Estimated by a model fitted to DFT

[ML-estimated HSE06] wurtzite GaN, complex formed by N-site O and N-site Si (O_{N}–Si_{N}): binding energy (positive if they attract) (O_N(+1) + Si_N(+1) → O_N–Si_N(+2)) = -0.23 eV
[ML-HSE06] A-La2O3, complex formed by O-site C and an interstitial Li atom (C_{O}–Li_{i}): binding energy (positive if they attract) (C_O(+6) + Li_i(+1) → C_O–Li_i(+7)) = -0.48 eV
[ML-predicted HSE06] HfSiO4 [I4_1/amd], complex formed by Si-site As and Hf-site La (As_{Si}–La_{Hf}): binding energy (positive if they attract) (As_Si(-1) + La_Hf(-1) → As_Si–La_Hf(-2)) = -0.09 eV
[ML-HSE06] wurtzite AlN [P6_3mc], complex formed by Al-site Hf and Al-site Sn (Hf_{Al}–Sn_{Al}): binding energy (positive if they attract) (Fermi level at the valence band's top) = -0.56 eV
[ML-HSE06] α-Al2O3 [R-3c], complex formed by Al-site Nb and Al-site Nb (Nb_{Al}–Nb_{Al}): binding energy (positive if they attract) (Nb_Al(-2) + Nb_Al(-1) → Nb_Al–Nb_Al(-3)) = 1.15 eV
[surrogate HSE06] HfO2 (hafnium oxide) [Pca2_1], complex formed by O-site C and Hf-site Re (C_{O}–Re_{Hf}): binding energy (positive if they attract) (C_O(+2) + Re_Hf(+1) → C_O–Re_Hf(+3)) = 1.27 eV
[surrogate HSE06] beta-Si3N4 [P6_3/m], complex formed by Si-site Sn and Si-site Sn (Sn_{Si}–Sn_{Si}): binding energy (positive if they attract) (Fermi level at the conduction band's bottom) = -1.24 eV
[ML-predicted HSE06] cubic GaAs, complex formed by Ga-site Lu and Ga-site Ti (Lu_{Ga}–Ti_{Ga}): binding energy (positive if they attract) (Lu_Ga(0) + Ti_Ga(+1) → Lu_Ga–Ti_Ga(+1)) = 0.08 eV
[ML-estimated HSE06] InGaZnO4 (indium gallium zinc oxide) [P2/m], complex formed by Ga-site Fe and an interstitial Na atom (Fe_{Ga}–Na_{i}), long-range-ordered alloy: binding energy (positive if they attract) (Fe_Ga(-1) + Na_i(+1) → Fe_Ga–Na_i(0)) = 0.62 eV
[ML-estimated HSE06] 4H-SiC [P6_3mc], complex formed by Si-site Be and C-site Ge (Be_{Si}–Ge_{C}): binding energy (positive if they attract) (between neutral defects) = 2.21 eV
[surrogate HSE06] zinc-blende GaSb [F-43m], complex formed by Sb-site Te and an interstitial H atom (Te_{Sb}–H_{i}): binding energy (positive if they attract) (between neutral defects) = 1.22 eV
[estimated HSE06] ZrSiO4 [I4_1/amd], complex formed by Zr-site K and Zr-site Y (K_{Zr}–Y_{Zr}): binding energy (positive if they attract) (K_Zr(0) + Y_Zr(-1) → K_Zr–Y_Zr(-1)) = 0.14 eV